Estimates, from a fitted model

# ML-estimated shear modulus [GPa]; ML-estimated Debye temperature [kelvin]; ML-estimated enthalpy of formation [eV atom⁻¹]
Sm2CdIrO6 = 50 340 -2.45
Ba6AlSiC4 = 16.3 180 -0.25
TiGa2 = 70 430 -0.44
Er2Ti3P4 = 75 410 -1.40
Mo3SbC = 100 390 -0.07
Nb2S5 = 29.2 290 -0.98
Zr2Ta3Pt = 69 260 -0.44
Be4.8CrO7.2 (space group I4/mmm) = 93 840 -2.71
Ti0.2Hf0.8Nb1.92 = 31.2 200 -0.05
Mg2Si0.49Sn0.5Bi0.0095Sb0.0005 = 39.6 430 -0.25
Co3Ge = 67 390 -0.13
K2AlBr5 = 5.7 140 -1.77
Sr3BaSi2O8 = 48.4 420 -3.40
CuF4 = 16.7 280 -1.20
ZnGeO3 (zinc metagermanate) = 64 490 -1.94
Cr1.4Mo0.6C (space group Pbcn) = 144 630 -0.15
In2Pb3Se8O22 = 18.9 230 -1.12
ZrMoO (space group P6_3/mmc) = 117 480 -1.76
Zr5Si4 = 92 450 -1.00
Ba0.42Ni4Sb2.92Sn9.08 = 40.8 260 -0.27
LiP3IBrO7 = 15.4 280 -2.06
Ni4O = 66 380 -0.32
Ni1.9Rh0.1P = 57 390 -0.54
Ni4Sb0.78Sn11.22 = 39.2 260 -0.20
MgAs2 (space group Pa-3) = 21.4 270 -0.40
Mg3Mo2O9 = 34.2 420 -2.49
K0.5Na0.5 = 1.52 120 0.00
Sc2Ti2O7 = 96 660 -3.56
AlNbTeO6 (space group P312) = 49.5 430 -2.42
BRu6 = 137 460 -0.05
TaNbCr2Se8 = 28.4 230 -0.82
Ti3Al1.1C0.36B1.44 = 111 660 -0.67